## Ag2ZnSnTe3Se (P1, #1)
ML-HSE06 results
estimated Eg: 0.8 eV